compound & theory & remark & estimated Tauc gap [eV] \\
\hline
50.3TiO$_2$-20.8SiO$_2$-19.7ZrO$_2$-9.3Al$_2$O$_3$ glass (mol%) & ML-r2SCAN with HSE06's shift & a learned potential made the glass; this method failed a lab check & 4.30 \\
S$_{12}$Ge$_{15}$Te$_{73}$ glass & ML-r2SCAN with HSE06's shift & a learned potential made the glass; this method failed a lab check & 0.65 \\
67.7ZrO$_2$-22.2BaO-5.8La$_2$O$_3$-4.2TiO$_2$ glass (mol%) & ML-r2SCAN with HSE06's shift & a learned potential made the glass; this method failed a lab check & 5.03 \\
60.6SrO-38.4TiO$_2$-1Ta$_2$O$_5$ glass (mol%) & ML-r2SCAN with HSE06's shift & a learned potential made the glass; this method failed a lab check & 4.76 \\
50.3HfO$_2$-22.5ZrO$_2$-20.3SiO$_2$-7Ta$_2$O$_5$ glass (mol%) & ML-r2SCAN with HSE06's shift & a learned potential made the glass; this method failed a lab check & 5.16 \\
Ge$_{66}$Se$_{34}$ glass & ML-r2SCAN with HSE06's shift & a learned potential made the glass; this method failed a lab check & 0.53 \\
37Ta$_2$O$_5$-20.5B$_2$O$_3$-25.2GeO$_2$-17.3SiO$_2$ glass (mol%) & ML-r2SCAN with HSE06's shift & a learned potential made the glass; this method failed a lab check & 5.03 \\
Al$_{17}$Se$_{45}$S$_{38}$ glass & ML-r2SCAN with HSE06's shift & a learned potential made the glass; this method failed a lab check & 1.54 \\
Hf$_{0.73}$Si$_{0.27}$O$_{1.286}$N$_{0.476}$ glass & ML-r2SCAN with HSE06's shift & a learned potential made the glass; this method failed a lab check & 4.05 \\
52.8TeO$_2$-14.7Al$_2$O$_3$-24.5ZrO$_2$-8La$_2$O$_3$ glass (mol%) & ML-r2SCAN with HSE06's shift & a learned potential made the glass; this method failed a lab check & 3.97 \\
amorphous Si41S59 & ML-r2SCAN with HSE06's shift & a learned potential made the glass; this method failed a lab check & 2.92 \\
Si$_{0.51}$La$_{0.25}$Zr$_{0.24}$O$_{1.037}$N$_{0.559}$ glass & ML-r2SCAN with HSE06's shift & a learned potential made the glass; this method failed a lab check & 3.94 \\
amorphous La41Zr32Hf27 oxynitride with 8% N & ML-r2SCAN with HSE06's shift & a learned potential made the glass; this method failed a lab check & 4.15 \\
amorphous Si82Y11Al7 oxynitride with 78% N & ML-r2SCAN with HSE06's shift & a learned potential made the glass; this method failed a lab check & 4.46 \\
amorphous As62P10Bi15Se13 & ML-r2SCAN with HSE06's shift & a learned potential made the glass; this method failed a lab check & 0.71 \\
64.8Al$_2$O$_3$-20.4Li$_2$O-14.8SiO$_2$ glass (mol%) & ML-r2SCAN with HSE06's shift & a learned potential made the glass; this method failed a lab check & 5.70 \\
amorphous Hf78Mg19Al3 oxide & ML-r2SCAN with HSE06's shift & a learned potential made the glass; this method failed a lab check & 5.56 \\
67La$_2$O$_3$-33Al$_2$O$_3$ glass (mol%) & ML-r2SCAN with HSE06's shift & a learned potential made the glass; this method failed a lab check & 5.33 \\
amorphous Zr47N39P14 oxide & ML-r2SCAN with HSE06's shift & a learned potential made the glass; this method failed a lab check & 4.29 \\
Ge$_{56}$As$_{14}$Sb$_2$In$_{28}$ glass & ML-r2SCAN with HSE06's shift & a learned potential made the glass; this method failed a lab check & 0.35 \\
amorphous Y93P7 oxide & ML-r2SCAN with HSE06's shift & a learned potential made the glass; this method failed a lab check & 5.23 \\
18.6Nb$_2$O$_5$-38.5TiO$_2$-33.3PbO-9.6La$_2$O$_3$ glass (mol%) & ML-r2SCAN with HSE06's shift & a learned potential made the glass; this method failed a lab check & 3.83 \\
amorphous Ti65Si19Mg16 oxide & ML-r2SCAN with HSE06's shift & a learned potential made the glass; this method failed a lab check & 4.21 \\
48.1SnO$_2$-18.2In$_2$O$_3$-11.7Ga$_2$O$_3$-22.1WO$_3$ glass (mol%) & ML-r2SCAN with HSE06's shift & a learned potential made the glass; this method failed a lab check & 3.31 \\
amorphous B66Si25Al9 oxynitride with 50% N & ML-r2SCAN with HSE06's shift & a learned potential made the glass; this method failed a lab check & 4.88 \\
As$_{38}$Co$_{30}$S$_{32}$ glass & ML-r2SCAN with HSE06's shift & a learned potential made the glass; this method failed a lab check & 1.84 \\
amorphous B$_{0.62}$Si$_{0.38}$O$_{0.86}$N$_{0.55}$ & ML-r2SCAN with HSE06's shift & a learned potential made the glass; this method failed a lab check & 5.14 \\
Te$_{56}$Ge$_{13}$Se$_{31}$ glass & ML-r2SCAN with HSE06's shift & a learned potential made the glass; this method failed a lab check & 0.80 \\
As$_7$Se$_{93}$ glass & ML-r2SCAN with HSE06's shift & a learned potential made the glass; this method failed a lab check & 1.48 \\
As$_{39}$Ge$_{17}$Sb$_{16}$Te$_{28}$ glass & ML-r2SCAN with HSE06's shift & a learned potential made the glass; this method failed a lab check & 0.50 \\
amorphous Sn67Al25Zn8 oxide & ML-r2SCAN with HSE06's shift & a learned potential made the glass; this method failed a lab check & 2.60 \\
Ga$_{26}$Ge$_2$S$_{72}$ glass & ML-r2SCAN with HSE06's shift & a learned potential made the glass; this method failed a lab check & 2.17 \\